Machine-learning estimates, not calculations

compound, symmetry, system, theory, remark, result
beta-Ga2O3, C2/m, In on Ga's site next to Na on Ga's site, estimated HSE06, shallow levels aren't counted, (0/+1) level relative to the valence band maximum 0.62 eV
wurtzite GaN, "P6_3mc, hexagonal", P(Ga)-K(i), ML-HSE06, shallow levels aren't counted, (+1/+3) level relative to the valence band maximum 2.3 eV
2H-MoS2, P63/mmc, C on Mo's site next to interstitial Ni, surrogate HSE06, shallow levels aren't counted, (-1/0) level relative to the valence band maximum 0.73 eV
o-HfO2, "Pca2_1, orthorhombic", Al(Hf)-O(i), ML-HSE06, shallow levels aren't counted, (-3/-1) level relative to the valence band maximum 2.59 eV